Rough figures, taken from calculations and perturbed at random.

Note that the approximate r²SCAN (3−/4−) CTL above the VBM for the complex formed by a carbon-for-oxygen substitution and a strontium-for-hafnium substitution in monoclinic hafnia (P21/c, #14) is 3.07 eV.
For the interface of Al0.5Ga0.5As with AlAs on a (001) In0.0625Al0.9375P substrate, approximate HSE06 with spin–orbit coupling gives the valence band discontinuity ΔEv (positive if higher in the first layer) as 0.24 eV.
Density functional theory with approximate HSE06 puts the binding energy (> 0 is attractive) for neutral pair from neutral constituents for the complex formed by a boron-for-magnesium substitution and a titanium-for-magnesium substitution in B1 magnesia (remark: B_Mg–Ti_Mg can rearrange into a lower defect) at 0.10 eV.
For the complex formed by a nitrogen-for-oxygen substitution and a nitrogen-for-oxygen substitution in beta-gallium(III) oxide, we find the approximate HSE06 (0/2−) CTL below the CBM to be 0.50 eV.
For a system consisting of Cu_i at the GaP/Si(001) heterointerface (1.69×10¹⁴ per cm²), the approximate HSE06 interfacial segregation energy (Si bulk reference) is about 0.1 eV.
Property: (+/0) CTL above the VBM; system: the complex formed by a chlorine-for-oxygen substitution and a vacancy on the oxygen sublattice in alpha-aluminum oxide (R-3c, #167); approximate HSE06 value: 6.3 eV.
What does approximate HSE06 give for the segregation energy E_seg from the Si0.75Ge0.25 interior of Cu as an interstitial at the interface of Si on Si0.75Ge0.25(001) (1.66×10¹⁴ per cm²) (remark: the alloy is an ordered stand-in)? about 0.0 eV.
